Crystal; Space group; Case; Method; Remark; Result
CrV(As2O7)2; P1; -; ML-r2SCAN+U; -; predicted band gap 0.95 eV
Cd₃SeTe₂; Fdd2; substitutional Sb on the Te site; ML-r2SCAN+rVV10 with HSE06 band edges; further charges may be stable; transition level above valence band (0/-1) 0.43 eV